ordered Cd0.75Zn0.25Se in P-43m, Se_{i}
functional: ML-HSE06
remark: further charges may be stable
transition level above valence band (+1/0): 0.4 eV

Cd2Se3Zn in Imm2, Ce_{Cd}
functional: ML-r²SCAN+rVV10 with HSE06 band edges
remark: further charges may be stable
transition level above valence band (+1/0): 1.7 eV

BaMg2P2 in P-3m1, Co_{Mg}
functional: ML-r²SCAN+rVV10 with HSE06 band edges
remark: further charges may be stable
transition level above valence band (+1/0): 0.3 eV

Al7N8Y in Cm, Zr_{Y}
functional: ML-HSE06
remark: further charges may be stable
transition level above valence band (+1/0): 4.1 eV

ZnGa3ON3 in P1, S on N's site
functional: ML-HSE06
remark: further charges may be stable
transition level above valence band (+1/0): 2.6 eV

Sr2Mg3F10 in C2/m, interstitial F
functional: ML-HSE06
remark: further charges may be stable
transition level above valence band (+1/0): 0.7 eV

potassium metaarsenate in C2/m, Br_{O}
functional: ML-r²SCAN with HSE06 band edges
remark: further charges may be stable
transition level above valence band (+1/0): 3.4 eV

Mg2HgS3 in Fdd2, Cu on Mg's site
functional: ML-DD-RSH-CAM
remark: further charges may be stable
transition level above valence band (+1/0): 0.9 eV